Machine-learning estimates, not calculations

estimated r²SCAN+rVV10 predicts that V2AlC(0001) deposited on HoRh(111) has a work per unit area to separate the interface into two free surfaces of 4.04 J m⁻². estimated r²SCAN+rVV10 predicts that CoGe(001) deposited on ZrRh3(111) has a work per unit area to separate the interface into two free surfaces of 3.84 J m⁻².